Machine-learning estimates for known or invented materials

When amorphous Al-P-O-N (cation ratio Al:P = 66:34, N/(N+O) = 0.59) is calculated with ML-r²SCAN+rVV10 (remark: a learned potential made the glass), the density (d) is 3.09 g cm⁻³.

We ran ML-r²SCAN on ordered Sr4.5Ca1.5ZnRh (space group No. 65) and found that its plasma energy is 2.00 eV.

When C on Sb's site in RbSb2 (space group C2/m) is calculated with ML-r²SCAN+rVV10 with HSE06 band edges (remark: further charges may be stable), the acceptor level (0/−) above E_v is 0.43 eV.

We ran ML-r²SCAN on a (0 0 1) slab of Cs2AcLaPd2O6 (space group No. 63) and found that its E_vac − E_VBM is 1.86 eV.

When W(110) on a BaF2(110) (fluorite structure) substrate is calculated with ML-r²SCAN+rVV10 with HSE06 band edges, the barrier height Φ_Bn is 2.89 eV.

We ran ML-r²SCAN on the (301) surface of BiO2 (space group P42/mnm) and found that its E_surf is 0.40 J/m².

When the (0001) surface of KPa3O8 (space group R-3m) is calculated with ML-PBEsol, the E_vac − E_VBM is 3.49 eV.

When Co5ReGa2Pb2 (space group No. 127) is calculated with ML-r²SCAN, the estimated energy band gap is 0.00 eV.

When bilayer CrPSe4 is calculated with ML-r²SCAN+rVV10 (remark: this method failed a lab check), the work of separation W_sep is 0.266 J/m².

We ran ML-r²SCAN+rVV10 on C14H12ClN5 (space group No. 2) and found that its valence-band hole effective mass is 8.5 m_e.

We ran ML-r²SCAN with HSE06's shift on amorphous SiYBOx (Si:Y:B = 59:22:19) (remark: a learned potential made the glass; this method failed a lab check) and found that its estimated Tauc band gap is 6.68 eV.

We ran ML-r²SCAN+rVV10 with HSE06 band edges on C on O's site in PdTeO3 (space group P21/m) (remark: further charges may be stable) and found that its acceptor level (0/−) above E_v is 1.30 eV.